{"compound": "N-terminated diamond(100)/Sc₃Si₅ interface", "method": "ML-DFT-r2SCAN", "interface energy [J/m²]": 1.76}